{"formula": "N14H18MgO", "sg": "C2/c", "xc": "ML-DFT-r2SCAN", "r2SCAN band gap before spin-orbit correction [eV]": 4.06}
{"formula": "NOAuF4", "sg": "I4cm", "xc": "ML-DFT-r2SCAN", "r2SCAN band gap before spin-orbit correction [eV]": 1.80}
{"formula": "FrAs4O6Cl", "sg": "P6/mmm", "xc": "ML-DFT-r2SCAN", "r2SCAN band gap before spin-orbit correction [eV]": 3.91}
{"formula": "C9H13N5Te3", "sg": "P-1", "xc": "ML-DFT-r2SCAN", "r2SCAN band gap before spin-orbit correction [eV]": 1.49}
{"formula": "CdZnBeSe3", "sg": "P4/n", "xc": "ML-DFT-r2SCAN", "r2SCAN band gap before spin-orbit correction [eV]": 2.23}
{"formula": "LaCsTeSe", "sg": "R3m", "xc": "ML-DFT-r2SCAN", "r2SCAN band gap before spin-orbit correction [eV]": 2.05}
{"formula": "AuYSrTe2Se", "sg": "Cmcm", "xc": "ML-DFT-r2SCAN", "r2SCAN band gap before spin-orbit correction [eV]": 1.03}
{"formula": "Al5Ca2O9Br", "sg": "Pnn2", "xc": "ML-DFT-r2SCAN", "r2SCAN band gap before spin-orbit correction [eV]": 4.93}
{"formula": "Te12H17P3O2", "sg": "P-1", "xc": "ML-DFT-r2SCAN", "r2SCAN band gap before spin-orbit correction [eV]": 1.00}
{"formula": "AgLa5Te4S4", "sg": "P2_1/m", "xc": "ML-DFT-r2SCAN", "r2SCAN band gap before spin-orbit correction [eV]": 0.85}
{"formula": "NaU2Al4TcO14", "sg": "C2/c", "xc": "ML-DFT-r2SCAN", "r2SCAN band gap before spin-orbit correction [eV]": 0.73}
{"formula": "C4H12AgNIn5", "sg": "Cc", "xc": "ML-DFT-r2SCAN", "r2SCAN band gap before spin-orbit correction [eV]": 1.38}
{"formula": "C29H29BiO8W2", "sg": "P1", "xc": "ML-DFT-r2SCAN", "r2SCAN band gap before spin-orbit correction [eV]": 3.02}
{"formula": "ThY3Fr3S8", "sg": "R-3m", "xc": "ML-DFT-r2SCAN", "r2SCAN band gap before spin-orbit correction [eV]": 2.61}
{"formula": "RbBr11", "sg": "P-1", "xc": "ML-DFT-r2SCAN", "r2SCAN band gap before spin-orbit correction [eV]": 1.79}
{"formula": "CeLiNaBr6", "sg": "P2_1", "xc": "ML-DFT-r2SCAN", "r2SCAN band gap before spin-orbit correction [eV]": 1.32}
{"formula": "PbNaRbO2", "sg": "Pc", "xc": "ML-DFT-r2SCAN", "r2SCAN band gap before spin-orbit correction [eV]": 2.63}
{"formula": "NaLiTiF6", "sg": "P42nm", "xc": "ML-DFT-r2SCAN", "r2SCAN band gap before spin-orbit correction [eV]": 5.25}
{"formula": "Rb2KCa2H7", "sg": "I4/mmm", "xc": "ML-DFT-r2SCAN", "r2SCAN band gap before spin-orbit correction [eV]": 3.79}
{"formula": "Cs2Te5", "sg": "C2/m", "xc": "ML-DFT-r2SCAN", "r2SCAN band gap before spin-orbit correction [eV]": 0.64}
{"formula": "Mg10Li2N3F13", "sg": "I4/mmm", "xc": "ML-DFT-r2SCAN", "r2SCAN band gap before spin-orbit correction [eV]": 3.74}
{"formula": "GaSb3S6", "sg": "Cmc2_1", "xc": "ML-DFT-r2SCAN", "r2SCAN band gap before spin-orbit correction [eV]": 1.71}
{"formula": "Pb3(AlO3)2", "sg": "C2/m", "xc": "ML-DFT-r2SCAN", "r2SCAN band gap before spin-orbit correction [eV]": 2.60}
{"formula": "SnScCuSe3", "sg": "Pnma", "xc": "ML-DFT-r2SCAN", "r2SCAN band gap before spin-orbit correction [eV]": 1.04}